Neural-network predictions for materials that may not exist (not simulated directly):

Formula, Functional, Remark, Schottky barrier height for electrons [eV]
Cmmm Ta5B6(010)/Pbam Pb3O4(110) interface, ML-r²SCAN+rVV10 with HSE06 band edges, this method failed a lab check, 0.2
Fm-3m Pt(110) on R-3m Al4C3(0001), ML-r²SCAN+rVV10 with HSE06 band edges, this method failed a lab check, 1.1